Estimated by a model fitted to DFT

monoclinic HfO2 [#14], F–Cu complex (F_O–Cu_i)
functional: ML-estimated HSE06
remark: shallow levels aren't counted
trap level Et − Ev (0/2-): 5.37 eV

baddeleyite (ZrO2), F–Si complex (F_O–Si_O)
functional: ML-estimated HSE06
binding energy of the complex for F_O (q = +1) + Si_O (q = +4) ⇌ (F_O-Si_O) (q = +5) (positive means attraction): -0.28 eV

4H-SiC, vacancy-mediated Sn diffusion on the C sublattice, q=0
functional: surrogate r2SCAN
migration barrier: 5.77 eV

θ-Al2O3, Sr–vacancy complex (Sr_Al–Vac_O)
functional: ML-predicted HSE06
remark: shallow levels aren't counted
trap level Et − Ev (+/-): 4.26 eV

hexagonal GaN, Y–Y complex (Y_Ga–Y_Ga)
functional: ML-predicted HSE06
binding energy of the complex for EF = Ev + Eg/2 (positive means attraction): -0.11 eV